Compound	Space group	Case	Functional	Result
AlGa7CoMo3O22	P1	T = 300 K	ML-r2SCAN meta-GGA	phonon thermal conductivity parallel to c 4.2 W/(m·K)
KMgNiF6 (010)	C2/c	-	ML-r²SCAN+U	predicted surface bandgap Eg 1.14 eV
Tl2TcCl5F	I4mm	-	ML-r²SCAN+rVV10	DOS effective mass m*_DOS (holes) 4.4 m0
Al9Cr2Ir3W2O12	I4_1/a	-	ML-r2SCAN meta-GGA	elastic constant C44 102.1 GPa
YSb(100) [Fm-3m]/Au2O3(010) [Fdd2]	-	-	ML-r²SCAN+rVV10	interface dipole (ID) -2.02 eV
Mg3GaSi2	C2/m	-	ML-r²SCAN+rVV10	T_lum (film thickness 10 nm) 15.6 %
Zr6Co5Ru	Cmmm	-	ML-r2SCAN meta-GGA	total density of states (TDOS) at EF 0.512 per eV per atom
WSe2(0001) [P6_3/mmc]/CuI(110) [F-43m] interface	-	-	ML-r²SCAN+rVV10 with HSE06 band edges	conduction band discontinuity ΔEc (positive if higher in the film) -0.69 eV
Ba2FePaO6	R-3	-	ML-HSE06 hybrid DFT	predicted band gap with SOC 3.72 eV
Mg5Sc5Ni3Mo5Ru2	I4/mmm	-	ML-r2SCAN meta-GGA	imaginary part of the interband dielectric function at 1.25 eV 33.8
La3Mg4Si4	Immm	-	ML-r2SCAN meta-GGA	longitudinal elastic wave velocity (vl) 5.58 km s⁻¹
Zr2NiPdZn2In2	P-4m2	-	ML-r2SCAN meta-GGA	shear-wave speed cs 2.29 km s⁻¹
Al8H8N4S	P-1	-	ML-r²SCAN+rVV10	elastic constant C44 16.5 GPa
Zr2Mn4Al2GeAs	R-3m	-	ML-r2SCAN meta-GGA	width of the photon-energy range with hyperbolic dispersion 0.000 eV
Y6GeBiPd4Ru2	Immm	-	ML-r2SCAN meta-GGA	spectral reflectance R(λ) at 450 nm 43.5 %
Ti5Mg3	P63/mcm	-	ML-DFT (PBEsol)	elastic modulus (E) 91 GPa
Ni5Ga3	Cmmm	-	ML-r2SCAN meta-GGA	ε′(633 nm) -9.3
dipotassium oxide	P-43m	-	ML-HSE06 hybrid DFT	birefringence Δn 0.000
PrY3Zr4Cl28	Pmna	-	ML-r²SCAN+rVV10 shifted to the HSE06 gap	refractive index n in the crystallographic c direction at λ = 589 nm 1.87
Ba2P	Pnma	-	ML-r2SCAN meta-GGA	average interband ε₂ between 800 and 2500 nm 3.9
Sr3B4O9	Cmm2	-	ML-HSE06 hybrid DFT	predicted minimum direct energy gap 6.43 eV
CdSnAsP	Cc	-	ML-r²SCAN + spin-orbit coupling	r²SCAN energy gap with spin-orbit interaction 0.34 eV
Rb2Pd3NpSe6	C2/m	-	ML-r²SCAN+rVV10	predicted band gap with SOC 0.48 eV
Ti4ZnC2Bi	I-4m2	-	ML-r2SCAN meta-GGA	shear-wave speed cs 3.21 km s⁻¹